O27H24FeN2 in P1
functional: ML-DFT (r2SCAN)
r2SCAN band gap without spin-orbit coupling: 1.90 eV

Ga$_8$HgH$_{28}$C$_{16}$N$_{14}$Cl$_2$ in #8
functional: ML-DFT (r2SCAN)
r2SCAN band gap without spin-orbit coupling: 3.35 eV

BaYPSe2S2 in Cm
functional: ML-DFT (r2SCAN)
r2SCAN band gap without spin-orbit coupling: 1.59 eV

Rb2KIrF6 in Fm-3m
functional: ML-DFT (r2SCAN)
r2SCAN band gap without spin-orbit coupling: 3.05 eV